Within ML-r²SCAN+rVV10 with HSE06 band edges, tungsten(110)/zircon-type yttrium phosphate (100) is found to have an Ec − EF at the interface of 3.44 eV.
La0.5Bi0.5InO3/SrSnO3 on PrScO3(001) was studied in an ML model of a dielectric-dependent hybrid with spin–orbit coupling (remark: this method failed a lab check), where its electron barrier from La0.5Bi0.5InO3 into SrSnO3 equals -1.04 eV.
AuMg6Ge2 (No. 189) was studied in ML-r2SCAN, where its formation energy equals -0.32 eV atom⁻¹.
Within ML-r²SCAN+rVV10 with HSE06 band edges, P4/nmm HfSiS(001) on Pm-3m KMgF3(100) (remark: this method failed a lab check) is found to have an Ec − EF at the interface of 5.27 eV.
Within ML-r²SCAN+rVV10, Hg3HfNb4O15 (No. 100) is found to have a bulk elastic modulus of 147 GPa.
amorphous As74Ga15Se11 was studied in an ML model of a learned potential, where its mass density equals 4.71 g/cm3.
amorphous Co75B16Zr9 was studied in ML-r2SCAN (remark: a learned potential made the glass; the modulus is about 15% above a fully relaxed glass's), where its Young modulus equals 161 GPa.
K4Zn9Sn2Se10O3 (No. 176) was studied in ML-HSE06 with spin-orbit coupling where it matters, over all directions, where its me* equals 0.39 m_0.